| Formula | Functional | Remark | Result |
|---|---|---|---|
| In0.3125Al0.375Ga0.3125As0.4375P0.5625/In0.5Al0.5P on GaAs(110) | ML-HSE06+SOC | this method failed a lab check | VBO (In0.3125Al0.375Ga0.3125As0.4375P0.5625 relative to In0.5Al0.5P) 0.33 eV |
| junction between In0.5625Ga0.4375As and Al0.5625Ga0.4375As0.6875P0.3125 grown on GaAs(001) | ML-HSE06+SOC | this method failed a lab check | VBO (In0.5625Ga0.4375As relative to Al0.5625Ga0.4375As0.6875P0.3125) 0.61 eV |
| junction between AlAs0.4375Sb0.5625 and AlP0.3125Sb0.6875 grown on Al0.875Ga0.125As(001) | ML-HSE06+SOC | this method failed a lab check | VBO (AlAs0.4375Sb0.5625 relative to AlP0.3125Sb0.6875) -0.09 eV |
| junction between MgS0.5Se0.25Te0.25 and In0.9375Ga0.0625P grown on InP(001) | ML-HSE06+SOC | this method failed a lab check | VBO (MgS0.5Se0.25Te0.25 relative to In0.9375Ga0.0625P) -0.73 eV |
| GaAs/In0.1875Al0.8125As0.5625Sb0.4375 on InP(001) | ML-HSE06+SOC | this method failed a lab check | VBO (GaAs relative to In0.1875Al0.8125As0.5625Sb0.4375) 0.13 eV |
| junction between Al0.0625Ga0.9375As0.4375Sb0.5625 and In0.6875Al0.3125As0.5P0.5 grown on GaAs(001) | ML-HSE06+SOC | this method failed a lab check | VBO (Al0.0625Ga0.9375As0.4375Sb0.5625 relative to In0.6875Al0.3125As0.5P0.5) 0.90 eV |
| junction between In0.75Ga0.25As0.9375Sb0.0625 and In0.875Al0.125As grown on Ge(110) | ML-HSE06+SOC | this method failed a lab check | VBO (In0.75Ga0.25As0.9375Sb0.0625 relative to In0.875Al0.125As) 0.14 eV |
| junction between In0.6875Al0.125Ga0.1875P and InAs grown on In0.125Ga0.875As(001) | ML-HSE06+SOC | this method failed a lab check | VBO (In0.6875Al0.125Ga0.1875P relative to InAs) -0.79 eV |